Estimates for ideal, clean interfaces

ML-r2SCAN+rVV10 predicts that monoclinic CoGe(110)/wurtzite CuI(10$\bar{1}$0) (remark: this method failed a lab check: work of separation) has a work of separation of 1.12 J/m².
ML-r2SCAN+rVV10 predicts that orthorhombic Ca$_3$SiO(001)/spinel Ag$_2$MoO$_4$(110) has a work of separation of 2.34 J/m².